crystal; symmetry; method; energy spacing of the two uppermost valence bands [eV]
In3Ga(PO4)2; Cmcm; ML-r²SCAN; 0.104
Rb2AcNpO6; P21/c; ML-r²SCAN; 0.000
Fr2RbKV2O7; C2/m; ML-r²SCAN; 0.006
Si10H22Cl4B2Pd; P21/c; ML-r²SCAN+rVV10; 0.001
Rb6Si4Ag4Ge2O17; R3m; ML-r²SCAN; 0.007
In2Sn2O5; C2/m; ML-r²SCAN+rVV10; 1.387
Rb4Hg4Te4SeS; C2/m; ML-r²SCAN+rVV10; 0.030
PrScSiO5; P-1; ML-r²SCAN; 0.039
SrSn2Se3; Immm; ML-r²SCAN+rVV10; 1.196
GdYGa2O6; Pm; ML-r²SCAN; 0.035
SrCaS2; R-3m; ML-r²SCAN+rVV10; 0.004
KSc3(SeO3)2F6; P-1; ML-r²SCAN; 0.024
TeI2; C2/m; ML-r²SCAN+rVV10; 0.254
Sc2Ta3In9N16; P21; ML-r²SCAN; 0.004
Te2WSeO10; Amm2; ML-r²SCAN; 0.118
Cs2LiYb3F12; R-3m; ML-r²SCAN; 0.000
Rb2CeSc2S6; C2/m; ML-r²SCAN+rVV10; 0.010
KMgV3O9; P-6c2; ML-r²SCAN; 0.000
RaZr(PO4)2; C2/m; ML-r²SCAN; 0.036
Ba6Zn7F26; C2/m; ML-r²SCAN; 0.002
In3Rb2NpO6; C2/m; ML-r²SCAN; 0.551
SrS2F10; C2/c; ML-r²SCAN+rVV10; 0.001
CsRbSc2As2O9; P-1; ML-r²SCAN; 0.006
KPbH; P21/m; ML-r²SCAN+rVV10; 0.651